Machine-learning estimates, not calculations

## tetragonal NbP(101) on triclinic In4Sn3O12(001)
ML-estimated r²SCAN+rVV10 results
remark: this method failed a lab check: work of separation
work of separation: 2.2 J/m²

## cubic NiMnSb(110) on L12 VRh3(110)
ML-estimated r²SCAN+rVV10 results
work of separation: 3.7 J/m²

## monoclinic ScTaO4(110) on tetragonal NiSi3P4(102)
ML-estimated r²SCAN+rVV10 results
work of separation: 1 J/m²

## cubic Laves phase NdPt2(111) on 413 MAX phase AlTi4N3(0001)
ML-estimated r²SCAN+rVV10 results
work of separation: 3.8 J/m²

## B1 NaI(100) on orthorhombic CaBr2(010)
ML-estimated r²SCAN+rVV10 results
work of separation: 0.3 J/m²

## rhombohedral PdCoO2(0001) on AlB2-type YSi2(10-10)
ML-estimated r²SCAN+rVV10 results
work of separation: 4.6 J/m²

## tetragonal TeO2(101) on orthorhombic Rb2P3(001)
ML-estimated r²SCAN+rVV10 results
work of separation: 0.6 J/m²

## tetragonal Nb4N5(001) on orthorhombic CaSO4(010)
ML-estimated r²SCAN+rVV10 results
remark: this method failed a lab check: work of separation
work of separation: 0.9 J/m²

## hexagonal Tm(0001) on hexagonal PdTe(0001)
ML-estimated r²SCAN+rVV10 results
work of separation: 3.6 J/m²

## I-42d CuInSe2(101) on Pm-3m Sr3BiN(110)
ML-estimated r²SCAN+rVV10 results
work of separation: 1 J/m²

## orthorhombic PtGe(001) on L21 Co2MnSn(100)
ML-estimated r²SCAN+rVV10 results
work of separation: 3.3 J/m²

## AlB2-type ThNi2(10-10) on cubic TiNiSn(110)
ML-estimated r²SCAN+rVV10 results
remark: this method failed a lab check: work of separation
work of separation: 3.7 J/m²

## fcc Pt(100) on L21 Co2FeAl(111)
ML-estimated r²SCAN+rVV10 results
work of separation: 4.7 J/m²

## hexagonal AuSn(10-10) on rhombohedral Ca2PI(0001)
ML-estimated r²SCAN+rVV10 results
remark: this method failed a lab check: work of separation
work of separation: 0.2 J/m²

## Sr(001) on BN(110) (zinc blende structure)
ML-estimated r²SCAN+rVV10 results
remark: this method failed its lab check
work of separation: 1.2 J/m²

## tetragonal Na3PaF8(110) on cubic LiBr(110)
ML-estimated r²SCAN+rVV10 results
work of separation: 0.3 J/m²

## α-Ge3N4(10-10) on zinc-blende BeTe(110)
ML-estimated r²SCAN+rVV10 results
work of separation: 2.3 J/m²

## I-4 Ni3P(100) on F-43m AlSb(110)
ML-estimated r²SCAN+rVV10 results
remark: this method failed a lab check: work of separation
work of separation: 1.9 J/m²

## Pbam Y4C5(100) on Pnma PtGe(011)
ML-estimated r²SCAN+rVV10 results
work of separation: 2.3 J/m²

## cubic ScAuSn(110) on cubic KCl(100)
ML-estimated r²SCAN+rVV10 results
work of separation: 0.5 J/m²

## NbB(010)–Co(0001) interface
ML-estimated r²SCAN+rVV10 results
remark: this method has passed no lab check, and failed one on pairs that react
work of separation: 4.4 J/m²

## AgMg(110) on MgF2(100) (rutile structure)
ML-estimated r²SCAN+rVV10 results
remark: this method failed a lab check: a work of adhesion's change between two substrates
work of separation: 0.4 J/m²

## spinel ZnCr2O4(100) on cubic CsBr(100)
ML-estimated r²SCAN+rVV10 results
work of separation: 0.9 J/m²

## L12 Ni3Si(111) on L12 ScRh3(111)
ML-estimated r²SCAN+rVV10 results
work of separation: 4.1 J/m²

## B2 TiRe(100) on rhombohedral BiI3(0001)
ML-estimated r²SCAN+rVV10 results
remark: this method failed a lab check: work of separation
work of separation: 1.3 J/m²

## α-Ta(110) on orthorhombic NiGe(011)
ML-estimated r²SCAN+rVV10 results
work of separation: 3.7 J/m²

## MoB2(01−12)–Ca(001) interface
ML-estimated r²SCAN+rVV10 results
remark: this method has passed no lab check, and failed one on pairs that react
work of separation: 2.4 J/m²

## tetragonal Hf3Si2(110) on tetragonal CdSnP2(110)
ML-estimated r²SCAN+rVV10 results
remark: this method failed a lab check: work of separation
work of separation: 3.1 J/m²

## hcp Tl(0001) on hexagonal Re(10-10)
ML-estimated r²SCAN+rVV10 results
work of separation: 2.2 J/m²

## P21/c Ba3As14(010) on Pnma P2O5(100)
ML-estimated r²SCAN+rVV10 results
work of separation: 0.4 J/m²

## TaN(10-11) [P-6m2] on rhombohedral NaLuS2(0001)
ML-estimated r²SCAN+rVV10 results
remark: this method failed a lab check: work of separation
work of separation: 0.7 J/m²

## tetragonal FePd(001) on tetragonal InBi(001)
ML-estimated r²SCAN+rVV10 results
work of separation: 1.9 J/m²